Crystal & Symmetry & Theory & Static refractive index n(0) \\
\hline
SrSbH & P212121 & ML-r²SCAN shifted to the HSE06 gap & 2.9 \\
SrB$_{2}$I$_{8}$ & C2/m, No. 12 & ML-r²SCAN shifted to the HSE06 gap+SOC & 2.0 \\
CoRb$_{2}$CsH$_{6}$ & C2/m, No. 12 & ML-r²SCAN shifted to the HSE06 gap & 1.7 \\
PdC$_{10}$N$_{2}$H$_{10}$Ga$_{2}$ & C2/m, No. 12 & ML-r²SCAN+rVV10 shifted to the HSE06 gap & 1.8 \\
SrCd2(PO4)2 & P-1 & ML-r²SCAN shifted to the HSE06 gap & 1.7 \\
NiRb$_{2}$Te$_{6}$Se$_{4}$ & P4$_{2}$cm, No. 101 & ML-r²SCAN+rVV10 shifted to the HSE06 gap & 3.6 \\
Y$_{2}$CaO$_{4}$ & Pnma, No. 62 & ML-r²SCAN shifted to the HSE06 gap & 1.9 \\
MoCoBa$_{2}$O$_{6}$ & I4/mmm, No. 139 & ML-r²SCAN+U shifted to the HSE06 gap & 2.3 \\